Surrogate-model predictions

[estimated r²SCAN+rVV10] P4_2/mnm IrO2(100)/P-1 CaGe2O5(010) interface (remark: this method failed a lab check: work of separation): work of interfacial separation = 1.62 J/m^2
[estimated r²SCAN+rVV10] Fd-3m ZnRh2O4(110)/P-43n Ag3PO4(110) interface: work of interfacial separation = 1.62 J/m^2
[estimated r²SCAN+rVV10] I4/mmm Mn2Au(001)/P6_3/mmc Nd(0001) interface: work of interfacial separation = 2.69 J/m^2
[estimated r²SCAN+rVV10] P6/mmm LaCu2(0001)/P6/mmm Li3N(11-20) interface (remark: this method failed a lab check: work of separation): work of interfacial separation = 1.83 J/m^2
[estimated r²SCAN+rVV10] Ag(001)–Pd2Si(0001) interface (remark: this method has passed no lab check, and failed one on pairs that react): work of separation (WoS) = 2.32 J/m^2
[estimated r²SCAN+rVV10] Fd-3m Si(100) on Fm-3m HgF2(110): work of interfacial separation = 4.34 J/m^2
[estimated r²SCAN+rVV10] Pmc2_1 AlGaN2(010) [wurtzite (10-10)]/I4/mmm CsAuCl3(112) interface: work of interfacial separation = 0.49 J/m^2
[estimated r²SCAN+rVV10] Fm-3m Ni(111)/P-3m1 MgBr2(0001) interface (remark: this method failed a lab check: work of separation): work of interfacial separation = 0.38 J/m^2
[estimated r²SCAN+rVV10] I4/mmm In(101)/R-3m BaNiF6(11-20) interface (remark: this method failed a lab check: work of separation): work of interfacial separation = 1.89 J/m^2
[estimated r²SCAN+rVV10] R-3m PtCoO2(11-20)/I4_1/amd Sn(101) interface: work of interfacial separation = 2.13 J/m^2
[estimated r²SCAN+rVV10] P63/mmc Lu(0001) on Fm-3m Ca(100): work of interfacial separation = 1.61 J/m^2
[estimated r²SCAN+rVV10] Fm-3m Cu(111) on Im-3m Ir3Ge7(110): work of interfacial separation = 2.53 J/m^2
[estimated r²SCAN+rVV10] P6_3/mmc VP(10-10)/Pm-3m YPt3(100) interface: work of interfacial separation = 3.69 J/m^2
[estimated r²SCAN+rVV10] P-62m TaN(11-20)/P4/mmm FePt(101) interface: work of interfacial separation = 1.82 J/m^2
[estimated r²SCAN+rVV10] Fm-3m Co2FeAl(110)/Fm-3m Mg2Ge(110) interface (remark: this method failed a lab check: work of separation): work of interfacial separation = 2.33 J/m^2
[estimated r²SCAN+rVV10] P6_222 TaGe2(0001)/Im-3m V(100) interface: work of interfacial separation = 4.04 J/m^2
[estimated r²SCAN+rVV10] Rh(111)–Al-terminated Ti3AlC2(0001) interface (remark: this method has passed no lab check, and failed one on pairs that react): work of separation (WoS) = 4.95 J/m^2
[estimated r²SCAN+rVV10] Pnnm PtGe2(110)/P6_3/mmc SrCuAs(0001) interface (remark: this method failed a lab check: work of separation): work of interfacial separation = 1.03 J/m^2
[estimated r²SCAN+rVV10] Pm-3m TaIr3(111)/Fm-3m ZrO2(111) interface (remark: this method failed a lab check: work of separation): work of interfacial separation = 1.67 J/m^2
[estimated r²SCAN+rVV10] Pnma SrNbO3(100)/P6/mmm ThNi2(10-10) interface: work of interfacial separation = 2.62 J/m^2
[estimated r²SCAN+rVV10] P4/mbm RbAlF4(111)/P4_2/mnm TiO2(101) interface: work of interfacial separation = 0.82 J/m^2
[estimated r²SCAN+rVV10] Ni(001) on AlF3(10−10) (rhombohedral trifluoride structure) (remark: this method failed a lab check: a work of adhesion's change between two substrates): work of separation (WoS) = 0.31 J/m^2
[estimated r²SCAN+rVV10] Be(0001)–GaPO4(01−12) interface (remark: this method failed a lab check: a work of adhesion's change between two substrates): work of separation (WoS) = 1.24 J/m^2
[estimated r²SCAN+rVV10] Pm-3m ThRh3(111)/P2_1 HfZrO4(10-2) [ferroelectric hafnia (210)] interface (remark: this method failed a lab check: work of separation): work of interfacial separation = 1.77 J/m^2
[estimated r²SCAN+rVV10] P6_3/mmc RhTe(10-11)/R-3m Ba2PCl(01-12) interface (remark: this method failed a lab check: work of separation): work of interfacial separation = 0.81 J/m^2
[estimated r²SCAN+rVV10] Nb(110)–YTaO4(−111) interface (remark: this method failed a lab check: a work of adhesion's change between two substrates): work of separation (WoS) = 1.85 J/m^2
[estimated r²SCAN+rVV10] P6/mmm CoSn(0001)/P4/nmm ZrSiS(001) interface: work of interfacial separation = 1.41 J/m^2
[estimated r²SCAN+rVV10] P2_1/m TaS3(10-2)/P6_3/mmc Ru(10-10) interface: work of interfacial separation = 2.17 J/m^2
[estimated r²SCAN+rVV10] Fm-3m ZrC(100)/Cmcm KCuO2(010) interface (remark: this method failed a lab check: work of separation): work of interfacial separation = 0.29 J/m^2
[estimated r²SCAN+rVV10] P-6m2 NbN(10-11) on Fm-3m PbSe(111) (remark: this method failed a lab check: work of separation): work of interfacial separation = 2.04 J/m^2
[estimated r²SCAN+rVV10] P4/mmm TaRu(110)/I-42d ZnGeP2(100) interface (remark: this method failed a lab check: work of separation): work of interfacial separation = 2.85 J/m^2
[estimated r²SCAN+rVV10] R-3m B6O(01-12)/R-3m Sb2Te3(0001) interface: work of interfacial separation = 1.54 J/m^2